Rough figures, taken from calculations and perturbed at random

## α-Al2O3 (R-3c), calcium on the aluminum site paired with gallium in place of one aluminum atom
approximate HSE06 results
ε(+2/+1) above the valence band maximum: 0.69 eV

## polar orthorhombic HfO2, F in interstitial configuration carrying total charge -1
approximate HSE06 results
migration enthalpy (along [1 0 0]): 1.06 eV

## 3C-SiC, first-neighbour pair formed by one Al atom in place of a host Si atom and one B atom in place of a host C atom
approximate HSE06 results
remark: at or just beyond a band edge in HSE06
(+1/0) level measured from the valence band maximum: 0.26 eV